- HgGaScTe in R3m, (11$\bar{2}$0)-oriented surface: ML-DFT (r2SCAN) *H$_{2}$O adsorption energy ΔE from r2SCAN -0.88 eV
- AgCu$_{3}$I$_{4}$ in R3m, (11$\bar{2}$0)-oriented surface: ML-RPBE DFT-RPBE adsorption energy E$_{ads}$ of N 2.52 eV
- Ti$_{5}$Fe$_{4}$Ni in P4/mmm, (111)-oriented surface: an ML model of the study of adsorption in HSE06+D4 (starting from r²SCAN's structures) E$_{ads}$ of CO (HSE06+D4) -3.06 eV
- ZnV$_{2}$N$_{4}$ in Fd$\bar{3}$m, (100)-oriented surface: ML-DFT (r2SCAN) *H$_{2}$O adsorption energy ΔE from r2SCAN -0.72 eV